Estimated by a model fitted to DFT

At the estimated hybrid DFT (HSE06) level, Nb on Ti's site next to interstitial Li in tetragonal SrTiO3 [I4/mcm] shows a complex binding energy for neutral pair from neutral constituents (> 0 is attractive) of -0.14 eV.